Predictions of a model fitted to DFT for materials that may not exist:

Crystal, Symmetry, Functional, Result
CsSrO3, Imma, "ML-r²SCAN, quasi-harmonic to first order", average linear CTE at 300 K (r2SCAN) 20 10⁻⁶/K
Ta4GeCu, P4/mcc, "ML-r²SCAN, quasi-harmonic to first order", average linear CTE at 300 K (r2SCAN) 7 10⁻⁶/K
hexagonal LaYMnPd, P6₃/mmc, "ML-r²SCAN, quasi-harmonic to first order", average linear CTE at 300 K (r2SCAN) 12 10⁻⁶/K
orthorhombic Zr₂MoGe₆, C222, "ML-r²SCAN, quasi-harmonic to first order", average linear CTE at 300 K (r2SCAN) 11 10⁻⁶/K
monoclinic Sc₄AlGa₂Bi₂Sb₃, P2/c, "ML-r²SCAN+rVV10, quasi-harmonic to first order", average linear CTE at 300 K (r2SCAN) 12 10⁻⁶/K
cubic Ga₁₂SiO₂₀, I23, ML-DFT (r2SCAN), direction-averaged coefficient of linear thermal expansion (CLTE) at 300 K 7 10⁻⁶/K
hexagonal Ta₃GeB₂, P6₃/mmc, "ML-r²SCAN, quasi-harmonic to first order", average linear CTE at 300 K (r2SCAN) 6 10⁻⁶/K
Sc5GeSe5, P4/mbm, "ML-r²SCAN, quasi-harmonic to first order", average linear CTE at 300 K (r2SCAN) 12 10⁻⁶/K
orthorhombic Be₅ZnCd₂SeS₇, Imm2, ML-r²SCAN+rVV10, direction-averaged coefficient of linear thermal expansion (CLTE) at 300 K 7 10⁻⁶/K
orthorhombic CuInSb₂Se₅, Cmc2₁, "ML-r²SCAN, quasi-harmonic to first order", average linear CTE at 300 K (r2SCAN) 15 10⁻⁶/K
CsFe2P4, Fddd, "ML-r²SCAN+rVV10, quasi-harmonic to first order", average linear CTE at 300 K (r2SCAN) 13 10⁻⁶/K
tetragonal ordered YLu₃Al₀.₅Ga₁.₅H₄, I4/mmm, "ML-r²SCAN, quasi-harmonic to first order", average linear CTE at 300 K (r2SCAN) 12 10⁻⁶/K